{"compound": "V2B3 in contact with Si(111), with Te segregation", "method": "ML-DFT-r2SCAN", "γ_int [J/m2]": 1.83}
{"compound": "Ru2Si in contact with ZnO(000-1)", "method": "ML-DFT-r2SCAN", "γ_int [J/m2]": 0.82}
{"compound": "ScPt3 on CdZnTe2(001)", "method": "ML-DFT-r2SCAN", "γ_int [J/m2]": 0.76}
{"compound": "RhGa in contact with c-BN(001)", "method": "ML-DFT-r2SCAN", "γ_int [J/m2]": 4.56}